Neural-network predictions for real and hypothetical materials (not calculations):

We ran ML-hybrid DFT (HSE06) on a CaSi₂O₅(100) slab (Cmce) (from the bulk band edges) and found that its IP is 7.52 eV.
We ran ML-DFT (r2SCAN) on a Nb₂P₄O₁₅(11̄2) slab (P1̄) (from the bulk band edges) and found that its IP is 9.36 eV.
When a Bi₂CuCoO₆(201̄) slab (C2/m) (from the bulk band edges) is calculated with ML-hybrid DFT (HSE06), the IP is 5.71 eV.
When a Ba₃BiInS₆(101̄4) slab (R3̄c) (from the bulk band edges) is calculated with ML-hybrid DFT (HSE06), the IP is 4.97 eV.
We ran ML-hybrid DFT (HSE06) on the (001) surface of CsRb7Se4Cl24 (I4mm) (from the bulk band edges) and found that its IP is 6.64 eV.
When the (611) surface of Na2BeF4 (Im-3) (from the bulk band edges) is calculated with ML-DFT (r2SCAN), the IP is 8.86 eV.
We ran ML-hybrid DFT (HSE06) on a thallium antimony sulfide(133̄) slab (C2/c) (from the bulk band edges) and found that its IP is 5.03 eV.
When a SrSe₃(102) slab (P4̄2₁m) (from the bulk band edges) is calculated with ML-DFT (r2SCAN), the IP is 5.12 eV.
We ran ML-DFT (r2SCAN) on a Mg₂UO₂(PO₄)₂(001) slab (C2/m) (from the bulk band edges) and found that its IP is 8.07 eV.
When the (110) surface of CoGa2TeO6 (C2/c) (from the bulk band edges) is calculated with ML-hybrid DFT (HSE06), the IP is 7.02 eV.
We ran ML-DFT (r2SCAN) on an Ag₃Mg₂AsO₆(101̄0) slab (P3₁12) (from the bulk band edges) and found that its IP is 5.60 eV.
We ran ML-hybrid DFT (HSE06) on a Cs₂Li₂PuO₄(111) slab (C2/m) (from the bulk band edges) and found that its IP is 3.22 eV.
We ran ML-DFT (r2SCAN) on a KNbO₂(101̄1) slab (P6₃/mmc) (from the bulk band edges) and found that its IP is 2.41 eV.
When a CoFeCrO₄(001) slab (Imma) (from the bulk band edges) is calculated with ML-hybrid DFT (HSE06), the IP is 5.99 eV.
When a Sr₅Ga₆O₁₄(102̄) slab (P2₁/c) (from the bulk band edges) is calculated with ML-DFT (r2SCAN), the IP is 5.74 eV.
We ran ML-hybrid DFT (HSE06) on a CuMnGaS₃(110) slab (I4̄2d) (from the bulk band edges) and found that its IP is 6.25 eV.
When the (0001) surface of MnSn(BO3)2 (R-3) (from the bulk band edges) is calculated with ML-hybrid DFT (HSE06), the IP is 5.53 eV.
We ran ML-hybrid DFT (HSE06) on a magnesium orthotitanate(110) slab (Pnma) (from the bulk band edges) and found that its IP is 8.80 eV.
We ran ML-hybrid DFT (HSE06) on a SrCaMgSi₂O₇(301̄) slab (P2₁) (from the bulk band edges) and found that its IP is 7.77 eV.
We ran ML-DFT (r2SCAN) on a Ra₃CdB₈PbO₁₈(111̄) slab (Cc) (from the bulk band edges) and found that its IP is 6.36 eV.
When a TiCoAs(311) slab (F4̄3m) (from the bulk band edges) is calculated with ML-DFT (r2SCAN), the IP is 4.46 eV.
We ran ML-hybrid DFT (HSE06) on a KAgS₂(001) slab (P2₁/c) (from the bulk band edges) and found that its IP is 3.62 eV.
We ran ML-DFT (r2SCAN) on the (010) surface of Bi2ZrTiO7 (P1) (from the bulk band edges) and found that its IP is 6.33 eV.
We ran ML-DFT (r2SCAN) on a CSn₂O₄(100) slab (P4₂/mbc) (from the bulk band edges) and found that its IP is 5.63 eV.